Estimates for ideal, clean interfaces

When F-43m ZnSe(110) on Cmcm TlI(111) is calculated with ML-estimated r2SCAN+rVV10, the interfacial work of separation is 0.43 J/m2.
We ran ML-estimated r2SCAN+rVV10 on cubic zinc aluminate (100) covered by tetragonal Zr3Te (100) (remark: this method failed a lab check: work of separation) and found that its interfacial work of separation is 3.16 J/m2.